Task: estimate the ML-r2SCAN result for La2Y2O5(O2) (space group C2/m).
Answer: hole mass 2.85 m_e

Q: What does ML-r2SCAN+U give for Cr3Cu6Ni5O14 (space group Immm)?
A: The hole mass is 3.4 m_e.

Task: estimate the ML-r2SCAN+rVV10 result for Cs9Ca2UPbSe4S6 (space group P-1).
Answer: hole mass 27.2 m_e

Q: What does ML-r2SCAN give for Ca2SnAs2 (space group Cmc21)?
A: The hole mass is 0.52 m_e.